ML estimates for real and hypothetical materials

crystal	symmetry	case	method	remark	result
AlTaO4	Pna2_1	-	ML-DFT-r2SCAN	-	electronic permittivity by r2SCAN 4.40
Fm-3m VN(100) on Fm-3m Cu(111)	-	-	ML-r2SCAN+rVV10	this method failed a lab check	work of separation 1.83 J/m²
CuHf3N2(0001) surface	P6_3/mmc	-	ML-DFT-r2SCAN	-	surface energy 1.94 J/m²
NaGaW2O8	P2/c	-	ML-r2SCAN+U	-	hole mass 4.5 m_e
AcC2	I4/mmm	-	ML-r2SCAN, quasi-harmonic to first order	-	mean linear thermal expansion at 300 K by r2SCAN 9.5 10⁻⁶/K
BL Zn3In2S6	-	-	ML-r2SCAN+rVV10	this method failed a lab check	work of separation 0.501 J/m²
CaNb2O6	Cm	-	ML-DFT-r2SCAN	without LO-TO splitting	top optical phonon 885 cm⁻¹
Y0.62Ba0.38O1.31 glass	-	-	ML-r2SCAN+rVV10	a learned potential made the glass	Young's modulus 66 GPa
Si0.52Mg0.29Ba0.19O1.52 glass	-	-	ML-DFT-HSE06	a learned potential made the glass	estimated gap with tail states 5.41 eV
Sn(100) on Al-ended Ti2AlC(0001) (211 MAX structure)	-	-	ML-r2SCAN+rVV10	this method failed a lab check	work of separation 1.46 J/m²
F-43m BP (100) on a P-3m1 Ge2As2Te5 (0001) substrate	-	-	ML-r2SCAN+rVV10 with HSE06 band edges	-	valence offset (film less substrate) -0.48 eV
Zr2PbO6	P4_2/mnm	-	ML-DFT-r2SCAN	-	mean electron mass 0.60 electron masses
TiNi3Se4O16	P-1	at 300 K	ML-r2SCAN+U	-	isotopically pure lattice thermal conductivity 3.3 W/(m K)
Bi2S3	Pnma	nitrogen dopant on a sulfur site, in the growth that favours it most	ML-r2SCAN+rVV10 with HSE06 band edges	further charges may be stable	formation energy with Fermi level in mid gap 2.78 eV
amorphous Ti54Si23La23 oxide	-	-	ML-DFT-r2SCAN	a learned potential made the glass	estimated gap with tail states 3.17 eV
Al0.57Hf0.35La0.08O1.675 glass	-	-	ML-DFT-r2SCAN	a learned potential made the glass	static dielectric constant 13.8